Machine-learning estimates, not calculations

Formula & Space group & Case & Method & Remark & +1/-1 level below the conduction band minimum [eV] \\
\hline
CaF2 & Fm-3m & complex of the Sr_Ca substitutional defect and P on the Ca sublattice at nearest-neighbour separation & ML-HSE06 & shallow levels aren't counted & 3.14 \\